Machine-learning estimates, not calculations

Calculations on P42/m PdS(110) on P-43m Cu3VS4(110) with ML-predicted r2SCAN+rVV10 yield a work of separation per unit area of 0.69 J/m^2.
Calculations on tetragonal W5Si3(100) covered by B2 HoRh(100) with ML-predicted r2SCAN+rVV10 yield a work of separation per unit area of 3.92 J/m^2.
Calculations on A15 Nb3Au(100) covered by bcc Nb(100) with ML-predicted r2SCAN+rVV10 yield a work of separation per unit area of 4.44 J/m^2.
With ML-predicted r2SCAN+rVV10, we obtain for orthorhombic RuAs2(010) covered by scheelite-type ZrGeO4(103) a work of separation per unit area of 0.87 J/m^2.
Calculations on tetragonal PrOI(001) covered by orthorhombic LaInO3(100) with ML-predicted r2SCAN+rVV10 yield a work of separation per unit area of 0.29 J/m^2.
Calculations on trigonal SnS2(0001) covered by tetragonal CoGa3(100) with ML-predicted r2SCAN+rVV10 (remark: this method failed a lab check: work of separation) yield a work of separation per unit area of 0.84 J/m^2.
With ML-predicted r2SCAN+rVV10, we obtain for orthorhombic Ag3PS4(010) covered by orthorhombic HfSi(001) (remark: this method failed a lab check: work of separation) a work of separation per unit area of 1.29 J/m^2.
With ML-predicted r2SCAN+rVV10, we obtain for cubic CsPbBr3(110) covered by hexagonal MoS2(0001) a work of separation per unit area of 0.22 J/m^2.
With ML-predicted r2SCAN+rVV10, we obtain for Pm-3m Ni3Si(110) on Pa-3 MgTe2(110) (remark: this method failed a lab check: work of separation) a work of separation per unit area of 2.4 J/m^2.
With ML-predicted r2SCAN+rVV10, we obtain for Heusler Co2FeSi(110) covered by kagome CoSn(10-10) a work of separation per unit area of 3.45 J/m^2.
With ML-predicted r2SCAN+rVV10, we obtain for rhombohedral ZnPdF6(0001) covered by tetragonal FePt(101) (remark: this method failed a lab check: work of separation) a work of separation per unit area of 2.28 J/m^2.
Calculations on perovskite YCrO3(100) covered by cubic ScS(100) with ML-predicted r2SCAN+rVV10 (remark: this method failed a lab check: work of separation) yield a work of separation per unit area of 1.36 J/m^2.